Estimated by a model fitted to DFT

Calculations on S_Si bound to a nearest-neighbour Si vacancy [+2] in SiC in F-43m (3C) with ML-estimated HSE06 yield a rate-limiting migration barrier of 6.57 eV. Calculations on F_Si + V_Si complex, q = 0 in Si in Fd-3m (diamond-cubic) with surrogate r2SCAN yield a rate-limiting migration barrier of 2.28 eV. Calculations on O on the Ru site paired with a Ru vacancy in Ru (hcp) with estimated r2SCAN yield a hopping barrier for long-range diffusion of 1.48 eV. Calculations on Ni_N with a neighbouring V_N in TiN (rock-salt) with estimated r2SCAN yield a long-range migration barrier of 3.34 eV. With ML-predicted HSE06, we obtain for interstitial Br atoms, q = +1 in α-quartz SiO2 a long-range migration barrier of 0.53 eV. Calculations on Ru_i in the +1 charge state in MoS2 (bulk 2H) with estimated r2SCAN yield a migration barrier of 1.14 eV. With estimated r2SCAN, we obtain for the +4 state of the Re interstitial in anatase TiO2 a migration enthalpy of 1.88 eV. Calculations on the He interstitial in the 0 charge state in AlAs (zinc-blende) with surrogate r2SCAN yield a migration barrier of 0.99 eV.